These calculated values have been blurred a little, so none is exact

formula; space group; system; functional; remark; result
ZnTe; F-43m; Ca migration by the vacancy mechanism, zinc-blende, on Zn's site, paired with a vacancy of Zn, charge -2; approximate r²SCAN; -; three-dimensional migration energy 1.42 eV
rhombohedral LaAlO3; -; V_O-F_O complex; approximate HSE06; -; (2+/+) charge transition level above the VBM 4.12 eV
alpha-quartz SiO2; -; Cu_i-C_Si complex; approximate HSE06; C_Si–Cu_i can rearrange into a lower defect; (2+/+) charge transition level above the VBM 2.22 eV
4H-SiC; -; Be_Si-B_C complex; approximate HSE06; B_C–Be_Si can rearrange into a lower defect; (-/2-) charge transition level above the VBM 2.09 eV
monoclinic ZrO2; -; V_O-F_O complex; approximate HSE06; -; (0/-) charge transition level above the VBM 4.77 eV
InGaZnO4 (indium gallium zinc oxide); P2/m, monoclinic; V_O-Al_Zn complex, chemically ordered alloy; approximate HSE06; -; (3+/+) charge transition level above the VBM 2.7 eV
zinc-blende InP; -; Zn_In-Sn_In complex; approximate HSE06; -; pairing energy for Fermi level at the conduction band minimum (positive = bound) 0.14 eV
Rh; Fm-3m, cubic; diffusion of the W_Rh-V_Rh complex, fcc; approximate r²SCAN; -; three-dimensional migration energy 1.98 eV
SnO2 (tin oxide); P4_2/mnm, tetragonal; diffusion of the Y_Sn-V_Sn complex, rutile, net charge -5; approximate HSE06; "r2SCAN's barrier changed by -0.40 eV from the smaller supercell to the larger, so it may not be converged in the cell's size; The guest and the vacancy have formal charges of one sign, so they may repel, and be kept together only by the definition"; three-dimensional migration energy 2.38 eV
ZnS (zinc sulfide); F-43m, cubic; migration of the silver interstitial, zinc-blende, singly positive; approximate r²SCAN; -; three-dimensional migration energy 0.18 eV
monoclinic Ga2O3; -; Ti_Ga-Ge_Ga complex; approximate HSE06; -; pairing energy for Ge_Ga^{•} + Ti_Ga^{×} ⇌ (Ge_Ga–Ti_Ga)^{•} (positive = bound) 0.25 eV
Y2O3 (yttrium oxide); Ia-3, cubic; migration of the carbon interstitial, bixbyite, doubly negative; approximate r²SCAN; -; migration barrier along [0 1 0] 1.64 eV
Si-I; -; Co_i-Ge_Si complex; approximate HSE06; at or just beyond a band edge in HSE06; (+/0) charge transition level above the VBM 0.99 eV
cubic GaAs; -; V_As-In_Ga complex; approximate HSE06; -; (-/2-) charge transition level above the VBM 2 eV
2H-WSe2; P63/mmc; Cl on Se's site next to a vacancy of Se; approximate HSE06; -; pairing energy for Cl_Se^{•} + V_Se′ ⇌ (Cl_Se–V_Se)^{×} (positive = bound) 0.66 eV
h-BN; P6_3/mmc, hexagonal; C_N-Al_B complex; approximate HSE06; -; (0/-) charge transition level below the CBM 3.25 eV
hexagonal La2O3; P-3m1, trigonal; V_O-Sr_La complex; approximate HSE06; -; pairing energy for Sr_La′ + V_O^{••} ⇌ (Sr_La–V_O)^{•} (positive = bound) 0.51 eV
α-GaN; -; Ca_Ga-C_Ga complex; approximate HSE06; -; pairing energy for C_Ga^{•} + Ca_Ga′ ⇌ (C_Ga–Ca_Ga)^{×} (positive = bound) 1.95 eV
Sc2O3 (scandium oxide); Ia-3, cubic; migration of the phosphorus interstitial, bixbyite, singly negative; approximate r²SCAN; -; three-dimensional migration energy 1.05 eV
alpha-Al2O3; R-3c, rhombohedral; Y_Al-Hf_Al complex; approximate HSE06; -; pairing energy for Hf_Al^{×} + Y_Al^{×} ⇌ (Hf_Al–Y_Al)^{×} (positive = bound) 0.76 eV
monoclinic HfO2; P21/c; N on O's site next to interstitial Cu; approximate HSE06; -; pairing energy for neutral defects (positive = bound) 4.02 eV
β-Si3N4; -; V_N-P_Si complex; approximate HSE06; P_Si–v_N can rearrange into a lower defect; pairing energy for P_Si^{•} + V_N′ ⇌ (P_Si–V_N)^{×} (positive = bound) 2.67 eV
HfZrO4; Pc; In migration by the interstitial mechanism, ordered ferroelectric, charge +1; approximate r²SCAN; -; migration barrier along [1 0 0] 1.57 eV
alpha-Ge; -; O_i-S_Ge complex; approximate HSE06; -; pairing energy for neutral defects (positive = bound) 0.47 eV